Estimates for ideal, clean interfaces

{"compound": "rock-salt indium monotelluride (110)/orthorhombic cobalt digermanide (110) junction", "method": "surrogate r2SCAN+rVV10", "separation work [J/m2]": 1.51}
{"compound": "AuCu3-type TmIn₃(110)/tetragonal Ga₂AsP(100) [zincblende (110)] junction", "method": "surrogate r2SCAN+rVV10", "remark": "this method failed a lab check: work of separation", "separation work [J/m2]": 1.43}
{"compound": "fcc copper(110)/tetragonal strontium molybdate (112) junction", "method": "surrogate r2SCAN+rVV10", "remark": "this method failed a lab check: work of separation", "separation work [J/m2]": 0.86}
{"compound": "P63/mmc Tc(10-10) on P-421m BaTe3(100)", "method": "surrogate r2SCAN+rVV10", "remark": "this method failed a lab check: work of separation", "separation work [J/m2]": 2.39}
{"compound": "orthorhombic platinum silicide (100)/hexagonal potassium bismuthide (0001) junction", "method": "surrogate r2SCAN+rVV10", "remark": "this method failed a lab check: work of separation", "separation work [J/m2]": 1.13}
{"compound": "NaCl-type ThGe(100)/fcc silver(110) junction", "method": "surrogate r2SCAN+rVV10", "separation work [J/m2]": 1.98}
{"compound": "tetragonal Hf₂Ge(112)/MAX-phase V₂GaC(0001) junction", "method": "surrogate r2SCAN+rVV10", "separation work [J/m2]": 4.11}
{"compound": "tetragonal iron platinum (100)/hexagonal Ti₂AlC(0001) junction", "method": "surrogate r2SCAN+rVV10", "separation work [J/m2]": 4.76}
{"compound": "orthorhombic zirconium monosilicide (010)/cubic rubidium auride oxide (110) junction", "method": "surrogate r2SCAN+rVV10", "remark": "this method failed a lab check: work of separation", "separation work [J/m2]": 0.4}
{"compound": "tetragonal barium trisulfide (001)/hexagonal cadmium sulfide (112̄0) junction", "method": "surrogate r2SCAN+rVV10", "separation work [J/m2]": 0.54}
{"compound": "molybdenum(110)/yttrium fluoride (001)", "method": "surrogate r2SCAN+rVV10", "remark": "this method failed a lab check: a work of adhesion's change between two substrates", "ideal work of separation (W_sep) [J/m2]": 0.88}
{"compound": "wurtz-stannite Cu₂HgSiSe₄(010)/fergusonite gadolinium niobate (221̄) junction", "method": "surrogate r2SCAN+rVV10", "separation work [J/m2]": 0.67}
{"compound": "rhombohedral barium hexafluorotitanate (011̄2)/rhombohedral alumina(011̄2) junction", "method": "surrogate r2SCAN+rVV10", "separation work [J/m2]": 0.96}
{"compound": "Pm-3m LuMg(111) on P-3m1 CaCd2Sb2(0001)", "method": "surrogate r2SCAN+rVV10", "remark": "this method failed a lab check: work of separation", "separation work [J/m2]": 2.19}
{"compound": "orthorhombic platinum silicide (011)/orthorhombic palladium monosilicide (011) junction", "method": "surrogate r2SCAN+rVV10", "separation work [J/m2]": 2.92}
{"compound": "trigonal Ni₂In₃(011̄1)/rhombohedral nickel carbide (101̄4) junction", "method": "surrogate r2SCAN+rVV10", "separation work [J/m2]": 3.39}
{"compound": "cubic Pd₁₃Te₃(100)/tetragonal CuAu(101) junction", "method": "surrogate r2SCAN+rVV10", "separation work [J/m2]": 2.67}
{"compound": "tetragonal Nb₅Se₄(100)/trigonal lanthanum oxysulfide (0001) junction", "method": "surrogate r2SCAN+rVV10", "remark": "this method failed a lab check: work of separation", "separation work [J/m2]": 0.5}
{"compound": "Pm-3m Ni3Ge(111) on P-3m1 Sb2Te(0001)", "method": "surrogate r2SCAN+rVV10", "separation work [J/m2]": 1.53}
{"compound": "R-3m HgIn(01-12) on I4/mmm HfH2(101)", "method": "surrogate r2SCAN+rVV10", "separation work [J/m2]": 1.54}
{"compound": "tetragonal Nb₄O₅(101)/tetragonal potassium tetrachloroplatinate (100) junction", "method": "surrogate r2SCAN+rVV10", "remark": "this method failed a lab check: work of separation", "separation work [J/m2]": 1.01}
{"compound": "tetragonal Ti₄O₅(001)/PbFCl-type lanthanum fluorosulfide (001) junction", "method": "surrogate r2SCAN+rVV10", "remark": "this method failed a lab check: work of separation", "separation work [J/m2]": 1.02}
{"compound": "tetragonal germanium dioxide (110)/cubic magnesium germanide (110) junction", "method": "surrogate r2SCAN+rVV10", "separation work [J/m2]": 2.02}
{"compound": "tetragonal zirconium monosulfide (001)/tetragonal manganese aluminum (001) junction", "method": "surrogate r2SCAN+rVV10", "separation work [J/m2]": 1.63}